Approximate values from a learned model for known or invented materials (not calculations)

Q: What does ML-r2SCAN+D3 give for amorphous As0.13Sb0.15Te0.37Se0.35 (remark: a learned potential made the glass)?
A: The energy of formation per atom is 0.0 eV/atom.

Task: estimate the ML model of a learned potential result for amorphous Si65Mg26Zr9 oxynitride with 25% N.
Answer: density ρ 2.9 g cm⁻³